Mn₅Te₈ [F-43m]; ML-r²SCAN+rVV10; bulk modulus 39 GPa
Ti₃Nb₂In₂ [C2/m]; ML-HSE06 hybrid DFT; estimated band gap 0.0 eV